Crystal  Symmetry  Case  Functional  Remark  Result
CsRb5BaGe8O20  Pm  -  ML-r²SCAN  -  directionally averaged lattice thermal conductivity κl at 300 K for a monoisotopic composition (Peierls–Boltzmann equation, r2SCAN) 0.67 W/mK
Sc2SiTe  Cmcm  -  ML-r²SCAN  -  ρ(300 K) 42.4 uOhm cm
Zn0.1875Cd0.125Mg0.6875S/Al0.9375Ga0.0625As on GaAs(001)  -  -  ML-HSE06+SOC  this method failed a lab check  barrier height for holes going from Zn0.1875Cd0.125Mg0.6875S to Al0.9375Ga0.0625As -1.83 eV
Cr(PoO3)F  P-1  -  ML-r²SCAN  -  rigidity modulus 51 GPa
H15C12N2O4  R3m  -  ML-r²SCAN  -  directionally averaged lattice thermal conductivity κl at 300 K for a monoisotopic composition (Peierls–Boltzmann equation, r2SCAN) 1.51 W/mK
amorphous Sn69Zn25Co6 oxide  -  -  ML-r2SCAN+rVV10  a learned potential made the glass  density 6.39 g/cc
amorphous titanium-tellurium-selenium (11 at.% Ti, 79 at.% Te and 10 at.% Se)  -  -  ML-r2SCAN+rVV10  a learned potential made the glass  density 5.43 g/cc
RbCdCl3  Pnma  Li_Cd  ML-HSE  further charges may be stable  acceptor ionization energy (-1/0) 0.86 eV
iron-hafnium-boron metallic glass (47 at.% Fe, 27 at.% Hf and 26 at.% B)  -  -  ML-r²SCAN  a learned potential made the glass  density 10.22 g/cc
Al(111)/scheelite-structured PbWO4(101)  -  -  ML-r2SCAN+rVV10 with HSE06 band edges  -  barrier height ΦBn 1.34 eV
amorphous Al61Ta34Sc5 oxide  -  -  ML-r²SCAN  a learned potential made the glass  static dielectric constant 12.1
Zr2CoPd  Amm2  -  ML-r²SCAN  -  unscreened plasma frequency 3.00 eV